Calculated results with some random noise added

Calculations on vacancy-assisted diffusion of substitutional Al on Zn sites in zinc-blende ZnS (F-43m, cubic) (singly negative) with approximate hybrid DFT (HSE06) yield a migration barrier (in all three dimensions) of 1.7 eV.
Calculations on S_i diffusion in zircon-type ZrSiO4 (I41/amd, tetragonal) (doubly positive) with approximate DFT (r2SCAN) yield a migration barrier (along [0 0 1]) of 1.03 eV.
With approximate hybrid DFT (HSE06), we obtain for Ga_i diffusion in rhombohedral YOF (R-3m, rhombohedral) (singly positive) a migration barrier (within the (0 0 1) plane) of 1.6 eV.
With approximate DFT (r2SCAN), we obtain for La migration by the interstitial mechanism in Cu2O (Pn-3m) (cuprite, charge +3) (remark: The lowest form's or the saddle's largest moves, in the smaller cell and then in HSE06, add up to over 0.8 Å, so HSE06's value is less sure) a migration barrier (in all three dimensions) of 0.47 eV.